triclinic C<sub>12</sub>H<sub>12</sub>ClCuGe<sub>5</sub>Se<sub>6</sub> (P-1); ML-r2SCAN+rVV10; predicted E<sub>g</sub>: 1.08 eV
Rh<sub>2</sub>P/InAs(001) Schottky junction; ML-r2SCAN with HSE06 band edges (remark: this method failed a lab check); electron Schottky barrier: -0.35 eV
MoN/AlGaAs<sub>2</sub>(001) Schottky junction; ML-r2SCAN with HSE06 band edges (remark: this method failed a lab check); electron Schottky barrier: 1.02 eV
rhombohedral F<sub>6</sub>PbPu (R-3m), evaluated at temperature T = 300 K; ML-r2SCAN+U; lattice thermal conductivity without isotope scattering: 1.19 W m⁻¹ K⁻¹
hexagonal I<sub>9</sub>Rb (P6/mmm); ML-r2SCAN; predicted E<sub>g</sub>: 1.20 eV
PbHf<sub>x</sub>Ti<sub>1−x</sub>O<sub>3</sub> (x = 0.25)/BiScO<sub>3</sub> heterostructure, pseudomorphic on KTaO<sub>3</sub>(001); an ML model of a dielectric-dependent hybrid with spin–orbit coupling (remark: this method failed a lab check); barrier height for electrons going from PbHf<sub>0.25</sub>Ti<sub>0.75</sub>O<sub>3</sub> to BiScO<sub>3</sub>: 0.99 eV
AlAs<sub>0.125</sub>P<sub>0.375</sub>Sb<sub>0.5</sub>/InP heterostructure, pseudomorphic on GaAs(001); ML-HSE06 with spin–orbit coupling (remark: this method failed a lab check); barrier height for electrons going from AlAs<sub>0.125</sub>P<sub>0.375</sub>Sb<sub>0.5</sub> to InP: -0.18 eV
Be2SeTe (R3m); ML-HSE06; optical dielectric constant: 6.22
CaPtF<sub>6</sub>(01-12) grown on KGa<sub>3</sub>(110); ML-r2SCAN+rVV10 with HSE06 band edges; barrier height for holes going from CaPtF<sub>6</sub> to KGa<sub>3</sub>: -3.73 eV
orthorhombic MnO<sub>6</sub>W<sub>2</sub> (Pbcn); ML-r2SCAN+U; hole mass: 5.6 m_0
monolayer SnSe on ZrN(100); ML-r2SCAN+rVV10; unrelaxed work of separation W<sub>sep</sub>: 1.34 J m-2
Zn<sub>0.625</sub>Cd<sub>0.375</sub>S<sub>0.625</sub>Se<sub>0.3125</sub>Te<sub>0.0625</sub>/MgS heterostructure, pseudomorphic on GaAs(110); ML-HSE06 with spin–orbit coupling (remark: this method failed a lab check); barrier height for holes going from Zn<sub>0.625</sub>Cd<sub>0.375</sub>S<sub>0.625</sub>Se<sub>0.3125</sub>Te<sub>0.0625</sub> to MgS: 1.52 eV